Estimates for ideal, clean interfaces

Cmcm Hf3AlN(001) on P63/mmc Ho(0001) / ML-r²SCAN+rVV10 / work of separation: 2.88 J/m²
F-43m VFeSb(110) on P-3m1 La2O2S(01-11) / ML-r²SCAN+rVV10 / work of separation: 1.13 J/m²
cubic V$_{3}$Si(100)/body-centered cubic Nb(100) interface / ML-r²SCAN+rVV10 / work of separation: 4.66 J/m²
tetragonal WSi$_{2}$(001)/hexagonal YSi$_{2}$(10$\bar{1}$1) interface / ML-r²SCAN+rVV10 / work of separation: 2.15 J/m²